Estimated by a model fitted to DFT

## I4/mcm TiSb2(101) on Pm-3m LuMg(110)
ML-r2SCAN+rVV10 results
work of separation: 2.3 J/m²

## aluminum(110) (Fm-3m)/aluminum fluoride (11-20) (R-3c)
ML-r2SCAN+rVV10 results
remark: this method failed a lab check: work of separation
work of separation: 0.4 J/m²

## CaIn2P2(0001) (P6_3/mmc)/Sr3GeO(100) (Pnma)
ML-r2SCAN+rVV10 results
work of separation: 1.3 J/m²

## PrPt2(110) (Fd-3m)/NbGa3(001) (I4/mmm)
ML-r2SCAN+rVV10 results
work of separation: 3.1 J/m²